A fitted model's guesses for known or invented materials (not first-principles results):

Calculations on Hf5Nb3 (space group R-3m) with ML-r2SCAN yield a plasma frequency ω_p of 4.48 eV.